Estimated by a model fitted to DFT

ML-r²SCAN+rVV10 run on hexagonal Re(10-10) grown on cubic PtAl(110) finished: work per unit area to separate the interface into two free surfaces = 3.74 J/m²
ML-r²SCAN+rVV10 run on cubic InAs(110) grown on trigonal CuScS2(11-20) finished: work per unit area to separate the interface into two free surfaces = 0.55 J/m²
ML-r²SCAN+rVV10 run on CuPd(110) deposited on Al-terminated 211 MAX-structured V2AlC(0001) (remark: this method has passed no lab check, and failed one on pairs that react) finished: reversible work per unit area to separate the interface into two free surfaces = 4.15 J/m²
ML-r²SCAN+rVV10 run on rhombohedral Ni3C(01-12) grown on hexagonal BaAg5(0001) finished: work per unit area to separate the interface into two free surfaces = 2.59 J/m²
ML-r²SCAN+rVV10 run on cubic Cr(111) grown on hexagonal Ru7B3(0001) finished: work per unit area to separate the interface into two free surfaces = 5.33 J/m²
ML-r²SCAN+rVV10 run on orthorhombic PdSe2(001) grown on monoclinic AlNbO4(001) finished: work per unit area to separate the interface into two free surfaces = 0.32 J/m²
ML-r²SCAN+rVV10 run on tetragonal Nb4N5(100) grown on orthorhombic V2MoO8(010) (remark: this method failed a lab check: work of separation) finished: work per unit area to separate the interface into two free surfaces = 2.68 J/m²
ML-r²SCAN+rVV10 run on Pm-3m TiIr3(100) on F-43m ThNiSn(110) (remark: this method failed a lab check: work of separation) finished: work per unit area to separate the interface into two free surfaces = 4.01 J/m²
ML-r²SCAN+rVV10 run on tetragonal NbRu(101) grown on orthorhombic GeF2(011) (remark: this method failed a lab check: work of separation) finished: work per unit area to separate the interface into two free surfaces = 1.9 J/m²
ML-r²SCAN+rVV10 run on Cmcm Y3Ge4(001) on I4/mcm TlInSe2(100) (remark: this method failed a lab check: work of separation) finished: work per unit area to separate the interface into two free surfaces = 0.87 J/m²
ML-r²SCAN+rVV10 run on cubic SiGe(110) grown on tetragonal AlGaAs2(112) [zincblende (110)] finished: work per unit area to separate the interface into two free surfaces = 2.33 J/m²
ML-r²SCAN+rVV10 run on cubic ThGe(100) grown on rhombohedral PtCoO2(0001) finished: work per unit area to separate the interface into two free surfaces = 5.05 J/m²
ML-r²SCAN+rVV10 run on W(110) (Im-3m) grown on hexagonal ZrTe(10-10) finished: work per unit area to separate the interface into two free surfaces = 1.91 J/m²
ML-r²SCAN+rVV10 run on hexagonal Tb(0001) grown on hexagonal Er(0001) finished: work per unit area to separate the interface into two free surfaces = 2.41 J/m²
ML-r²SCAN+rVV10 run on cubic HoTl(111) grown on cubic Pb(111) finished: work per unit area to separate the interface into two free surfaces = 1.44 J/m²
ML-r²SCAN+rVV10 run on Pm-3m Ti3AlN(111) on Fd-3m Si(111) (remark: this method failed a lab check: work of separation) finished: work per unit area to separate the interface into two free surfaces = 3.33 J/m²
ML-r²SCAN+rVV10 run on tetragonal Sn(100) grown on monoclinic Ir4Si5(001) finished: work per unit area to separate the interface into two free surfaces = 1.94 J/m²
ML-r²SCAN+rVV10 run on Pnma FeB(110) on I4/mmm La2BiO2(103) finished: work per unit area to separate the interface into two free surfaces = 1.43 J/m²
ML-r²SCAN+rVV10 run on P6422 TaSi2(0001) on Fm-3m RbH(110) (remark: this method failed a lab check: work of separation) finished: work per unit area to separate the interface into two free surfaces = 1.14 J/m²
ML-r²SCAN+rVV10 run on tetragonal SrGa4(101) grown on hexagonal Nb2AlC(0001) finished: work per unit area to separate the interface into two free surfaces = 3.53 J/m²
ML-r²SCAN+rVV10 run on cubic NiAl(110) grown on tetragonal ZnSnAs2(100) (remark: this method failed a lab check: work of separation) finished: work per unit area to separate the interface into two free surfaces = 1.42 J/m²
ML-r²SCAN+rVV10 run on tetragonal Y2BiO2(101) grown on tetragonal CoPt(100) finished: work per unit area to separate the interface into two free surfaces = 2.36 J/m²
ML-r²SCAN+rVV10 run on Sr(111) deposited on Ga2O3(11−20) (corundum type) (remark: this method failed a lab check: a work of adhesion's change between two substrates) finished: reversible work per unit area to separate the interface into two free surfaces = 2.41 J/m²
ML-r²SCAN+rVV10 run on trigonal Se(10-10) grown on tetragonal HfSiO4(110) finished: work per unit area to separate the interface into two free surfaces = 0.27 J/m²
ML-r²SCAN+rVV10 run on cubic ZrCoBi(110) grown on cubic GaN(110) finished: work per unit area to separate the interface into two free surfaces = 2.4 J/m²
ML-r²SCAN+rVV10 run on monoclinic ScAl3N4(010) [wurtzite (11-20)] grown on orthorhombic Rh2O3(100) finished: work per unit area to separate the interface into two free surfaces = 3.6 J/m²
ML-r²SCAN+rVV10 run on Fm-3m AcH2(111) on P-6m2 InSe(0001) (remark: this method failed a lab check: work of separation) finished: work per unit area to separate the interface into two free surfaces = 1.3 J/m²
ML-r²SCAN+rVV10 run on cubic LaSn3(110) grown on cubic Al(111) finished: work per unit area to separate the interface into two free surfaces = 1.25 J/m²
ML-r²SCAN+rVV10 run on Pm-3m TiIr3(110) on R-3m Bi2GeTe4(0001) (remark: this method failed a lab check: work of separation) finished: work per unit area to separate the interface into two free surfaces = 2.29 J/m²
ML-r²SCAN+rVV10 run on Al(001) deposited on ζ-Fe2N-structured Mo2C(101) (remark: this method has passed no lab check, and failed one on pairs that react) finished: reversible work per unit area to separate the interface into two free surfaces = 3.74 J/m²
ML-r²SCAN+rVV10 run on Ce(111) deposited on N-terminated ε-Fe2N-structured Ta2N(0001) (remark: this method has passed no lab check, and failed one on pairs that react) finished: reversible work per unit area to separate the interface into two free surfaces = 3.49 J/m²
ML-r²SCAN+rVV10 run on cubic PrCd(100) grown on cubic Mo3Si(100) finished: work per unit area to separate the interface into two free surfaces = 3.23 J/m²